BiAlNiTe₃ (P2₁/m, #11) by ML-r2SCAN+rVV10 -> incompressibility K 29 GPa
SmAlIn (P-62m) by ML-DFT (r2SCAN) -> incompressibility K 70 GPa
Y₃Se₂S (P-3m1, #164) by ML-r2SCAN+rVV10 -> incompressibility K 88 GPa
Mn₆Zn₉O₂₅F₅ (R-3m, #166) by ML-r2SCAN+U -> incompressibility K 136 GPa
Fe4OF11 (C2) by ML-r2SCAN+U -> incompressibility K 34 GPa
TiNi₅Nb₄ (P4/mmm, #123) by ML-DFT (r2SCAN) -> incompressibility K 201 GPa
LaCu₂Si (R-3m, #166) by ML-DFT (r2SCAN) -> incompressibility K 91 GPa
Ca₆IrSb₅ (C2/m, #12) by ML-r2SCAN+rVV10 -> incompressibility K 46 GPa